These calculated values have been blurred a little, so none is exact.

At the approximate r2SCAN level, the segregation energy (from the interior of Si0.75Ge0.25) for H as an interstitial at the interface of Si0.75Ge0.25 on Si(001) (1.69×10¹⁴ per cm²) (remark: the alloy is an ordered stand-in) is 0.0 eV.
Note on Cl as an interstitial at the interface of In0.5Al0.5As on In0.5Ga0.5As(001) (1.44×10¹⁴ per cm²): energy relative to the main interface site (as an interstitial, in the interior of In0.5Ga0.5As) with approximate HSE06 is about 0.24 eV.
Property: upper bound on the migration barrier (in all three dimensions); system: diffusion of interstitial Ru in zircon-type HfSiO4 (+2 charge state) (remark: At the highest saddle the closed shell isn't the lowest electronic state; If the spin changes on the way, to 2 unpaired electrons, the barrier in r2SCAN could be as low as 1.84 eV; If the spin changes on the way, to 2 unpaired electrons, the barrier in HSE06 could be as low as 1.96 eV); approximate r2SCAN value: 4.0 eV.
For P_Si-V_N in beta-Si3N4 (remark: P_Si–v_N can rearrange into a lower defect), approximate r2SCAN gives the metastable transition level above valence band (+1/0) as about 1.4 eV.
At the approximate PBE0 level, the binding energy (positive if they attract) (C_O(-2) + Mg_Si(-2) → C_O–Mg_Si(-4)) for C on O's site next to Mg on Si's site in α-quartz SiO2 (P3221) (remark: C_O–Mg_Si(-4) may not be converged) is -3.5 eV.
Next is P on N's site next to interstitial H in wurtzite GaN (P63mc), where approximate r2SCAN puts the binding energy (positive if they attract) (P_N(0) + H_i(+1) → P_N–H_i(+1)) at 0.0 eV.
The entry for the In0.875Ga0.125As0.5P0.5/In0.875Al0.125As0.375P0.625 heterojunction grown on GaAs0.5625Sb0.4375(110) records the approximate HSE06+SOC hole barrier from the first layer into the second as about 0.22 eV.
Applied to Si_Al-Zr_Al in 2H-AlN, approximate HSE06 gives the binding energy (positive if they attract) (between neutral defects) as 0.6 eV.
